Predictions of a model fitted to DFT for possibly hypothetical materials.

Calculations on the rhombohedral KBrO3(11-20)/AgH(100) [Fm-3m] interface with ML-r2SCAN+rVV10 yield a shortest interatomic distance across the interface of 2.3 Å. With ML-r2SCAN+rVV10, we obtain for the SiC(110) [F-43m]/rhombohedral BiFeO3(11-20) interface a shortest interatomic distance across the interface of 1.6 Å. With ML-r2SCAN+rVV10, we obtain for the hexagonal Pm(0001)/monoclinic As2Se3(010) interface a shortest interatomic distance across the interface of 2.7 Å. With ML-r2SCAN+rVV10, we obtain for the perovskite YCrO3(001)/tetragonal ZnCN2(110) interface a shortest interatomic distance across the interface of 1.9 Å. Calculations on R-3m RbErO2(0001) on Fd-3m ZnGa2O4(111) with ML-r2SCAN+rVV10 yield a shortest interatomic distance across the interface of 1.9 Å. Calculations on the rhombohedral Y2C(0001)/orthorhombic Zn2SnO4(010) [spinel (110)] interface with ML-r2SCAN+rVV10 yield a shortest interatomic distance across the interface of 2.2 Å. Calculations on the orthorhombic Te2SO7(010)/orthorhombic YSi(010) interface with ML-r2SCAN+rVV10 yield a shortest interatomic distance across the interface of 2.2 Å. With ML-r2SCAN+rVV10, we obtain for I4/mcm Hf2Si(001) on Cmme Pb2OClF(010) a shortest interatomic distance across the interface of 2.4 Å. Calculations on the pyrochlore La2Zr2O7(110)/trigonal AlPO4(01-12) interface with ML-r2SCAN+rVV10 yield a shortest interatomic distance across the interface of 1.7 Å. Calculations on the fcc Cu(110)/fcc Cu(111) interface with ML-r2SCAN+rVV10 yield a shortest interatomic distance across the interface of 2.4 Å. Calculations on the tetragonal TiAlN2(001) [rock salt (100)]/orthorhombic MgB7(011) interface with ML-r2SCAN+rVV10 yield a shortest interatomic distance across the interface of 1.9 Å. With ML-r2SCAN+rVV10, we obtain for Fm-3m PbSe(110) on Cmm2 V2MoO8(010) a shortest interatomic distance across the interface of 2.4 Å. Calculations on the MAX-phase Ti2AlN(0001)/cubic GaSb(111)A interface with ML-r2SCAN+rVV10 yield a shortest interatomic distance across the interface of 2.6 Å. With ML-r2SCAN+rVV10, we obtain for the rhombohedral Ni3Se2(10-11)/tetragonal MnGa(001) interface, fit 2 a shortest interatomic distance across the interface of 2.4 Å. With ML-r2SCAN+rVV10, we obtain for the B2 VTc(110)/tetragonal SnO(001) interface a shortest interatomic distance across the interface of 2.6 Å. Calculations on Fm-3m LiBr(100) on I4/mmm Bi2O2Se(112) with ML-r2SCAN+rVV10 yield a shortest interatomic distance across the interface of 2.0 Å. With ML-r2SCAN+rVV10, we obtain for the D0a TaNi3(010)/rhombohedral InSe(0001) interface a shortest interatomic distance across the interface of 2.3 Å. With ML-r2SCAN+rVV10, we obtain for the cubic TaC(100)/anti-ThCr2Si2-type Gd2BiO2(001) interface a shortest interatomic distance across the interface of 2.6 Å. Calculations on the orthorhombic W2C(101)/rhombohedral KLaTe2(10-14) interface with ML-r2SCAN+rVV10 yield a shortest interatomic distance across the interface of 2.6 Å. With ML-r2SCAN+rVV10, we obtain for the trigonal Hf2N2S(0001)/tetragonal PbTiO3(100) interface a shortest interatomic distance across the interface of 2.0 Å. With ML-r2SCAN+rVV10, we obtain for the tetragonal WSi2(001)/WP(10-11) [P-6m2] interface a shortest interatomic distance across the interface of 2.3 Å. With ML-r2SCAN+rVV10, we obtain for the cubic Ir(111)/rhombohedral NaInSe2(01-12) interface a shortest interatomic distance across the interface of 2.5 Å. With ML-r2SCAN+rVV10, we obtain for the trigonal MgI2(0001)/antifluorite K2Te(110) interface, fit 3 a shortest interatomic distance across the interface of 3.6 Å. With ML-r2SCAN+rVV10, we obtain for the orthorhombic NiSi(111)/trigonal Te(10-10) interface a shortest interatomic distance across the interface of 2.5 Å. Calculations on the hexagonal BeO(10-10)/trigonal CaMg2As2(0001) interface with ML-r2SCAN+rVV10 yield a shortest interatomic distance across the interface of 2.1 Å. Calculations on I4/mmm In(110) on P4/nmm ThOTe(001) with ML-r2SCAN+rVV10 yield a shortest interatomic distance across the interface of 3.2 Å. Calculations on the fcc Cu(111)/antifluorite Na2O(110) interface, fit 2 with ML-r2SCAN+rVV10 yield a shortest interatomic distance across the interface of 2.1 Å. With ML-r2SCAN+rVV10, we obtain for the cubic RuAl(100)/cubic Li3Sb(100) interface a shortest interatomic distance across the interface of 2.5 Å. Calculations on the trigonal SrSb2O6(10-12)/cubic Ca3BiN(100) interface with ML-r2SCAN+rVV10 yield a shortest interatomic distance across the interface of 1.9 Å. With ML-r2SCAN+rVV10, we obtain for Fd-3m YIr2(100) on P-43m Cu3NbS4(110) a shortest interatomic distance across the interface of 2.3 Å. With ML-r2SCAN+rVV10, we obtain for the cubic PbS(111)/hexagonal Nb3S4(10-10) interface a shortest interatomic distance across the interface of 2.5 Å. With ML-r2SCAN+rVV10, we obtain for Fm-3m Ar(100) on Ccce AuSn4(010) a shortest interatomic distance across the interface of 3.7 Å.